Estimates, from a fitted model

Columns: ML-estimated hardness [gigapascals]; ML-estimated room-temperature thermal conductivity [W/(m K)]
intermetallic Ta10Zr7 = 3.19, 14.7
yttrium thallium sulfide (YTlS) = 1.85, 10.8
intermetallic HoFe2.52Al0.48 = 6.0, 7.7
H6C0.3N4.7 = 0.72, 2.05
intermetallic ScTi2 = 2.00, 15.2
CrRuPt = 3.62, 35.7
RuSiO4 = 16.7, 12.7
MnSbS = 2.51, 2.73
molybdenum nitride (Mo3N4) = 17.9, 18.9
titanium tin oxide (Ti0.6Sn0.4O2) (P4_2/mnm) = 10.4, 10.5
BaSmTlSe3 = 1.53, 0.77
praseodymium terbium phosphide (Pr0.2Tb0.8P) = 6.4, 3.89
MgTa2(H4O3)6 (P3) = 1.05, 1.46
As2PtO7 = 8.0, 12.6
PrO13 = 1.98, 1.47
Co4Hg = 2.56, 35.0
aluminum manganese oxide (Al1.96Mn0.04O3) = 20.4, 20.0
CePt3B0.81Si0.19 = 6.1, 13.2
MgSiN2Yb0.004Dy0.016O0.03 = 16.2, 16.6
intermetallic TiCu4Sn = 4.97, 12.9
Na12RhAu3Cl24 = 0.93, 0.79
intermetallic Pd0.97Rh0.03 = 0.72, 61
CaBr = 0.76, 16.6
intermetallic Rb2TlAg3 = 1.08, 18.7